Q: What does ML-r2SCAN+rVV10 give for the (10-12) surface of hexagonal cerium palladium arsenide CePdAs (P6_3/mmc)?
A: The E_vac − EF is 3.4 eV.

Task: estimate the ML-r2SCAN meta-GGA result for tetragonal rubidium aluminum telluride RbAlTe2 (I4/mcm).
Answer: shear modulus of elasticity 13 GPa